Estimates, from a fitted model

For each compound: ML-estimated forbidden gap [electron volts]; ML-estimated shear modulus [GPa]; ML-estimated bulk modulus B [GPa]; ML-estimated ion-clamped dielectric constant; ML-estimated coefficient of thermal conductivity [W m⁻¹ K⁻¹]
Dy2Sn1.8Co0.2O7 = 3.78, 90, 200, 3.96, 2.78
In1 K1 O6 Si2 = 5.25, 50, 90, 2.74, 4.11
Rb0.2Na0.8Bi3Se5 = 0.51, 18, 38, 15.6, 0.57
La3 P1 S6 Te1 = 2.36, 25, 51, 6.4, 0.93
AgMnO2 = 1.80, 38, 120, 6.6, 3.67
Ba3 C3 F2 Na2 O9 = 6.02, 25, 54, 2.55, 1.34
Al1 Li3 Sb2 = 1.28, 27, 36, 9.4, 4.62
P0.6Sb0.4I3 = 1.93, 5.5, 10, 6.7, 0.59
Gd1 Hf1 K1 Se4 = 1.79, 17, 36, 6.3, 1.16
Ba1 Ge1 S4 Sr1 = 3.42, 18, 35, 4.77, 1.03
Fe1 H3 Na4 S5 = 2.14, 12, 26, 3.75, 1.42
Br3 N1 = 2.75, 5.0, 8.0, 4.66, 1.33
orthorhombic Zn2NCl0.4Br0.6 (Pna2_1, orthorhombic) = 3.12, 31, 72, 4.23, 3.30
CsSn0.92Ge0.08Br3 = 1.80, 8, 17, 5.6, 0.484
Ru2S3 = 0.96, 90, 170, 16.1, 10.0
O6 Rh1 S1 Yb1 = 2.91, 46, 110, 3.80, 4.46
Cl1 La5 O7 = 5.23, 44, 100, 3.97, 2.87
cubic Cs2LiYCl5.52Br0.48 (Fm-3m, cubic) = 7.15, 12, 22, 2.82, 0.67
Rb3Li3.4K0.6B7O14 = 6.29, 21, 40, 2.34, 1.71
tetragonal Cl5 Na1 Pb2 (I4/mcm, tetragonal) = 4.30, 10, 23, 4.02, 0.52
Al1 Cu1 Se3 Zn1 = 2.48, 29, 70, 6.1, 2.28
BaSnN2 = 1.74, 41, 90, 5.9, 6.3
Li0.9Ag0.1CdP = 1.23, 33, 59, 9.7, 2.61
K1 O2 Tm1 = 6.08, 57, 90, 3.24, 5.5